A fitted model's guesses:

[ML-r2SCAN+rVV10] triclinic C16H6CuN8 (P-1): net magnetic moment μ = 0.023 Bohr magnetons per atom
[ML-r2SCAN meta-GGA] trigonal Cs3O8Os2Rb (P-3m1): effective hole mass for density of states calculations = 18.7 m0
[ML-r2SCAN meta-GGA] tetragonal Al2Ba6Pt2Zn3 (P-4m2): plasmonic quality factor −ε1/ε2 at 633 nm = 0.39
[ML-r2SCAN shifted to the HSE06 gap with spin–orbit coupling] orthorhombic CsNaPo (Pnma): long-wavelength birefringence = 0.0262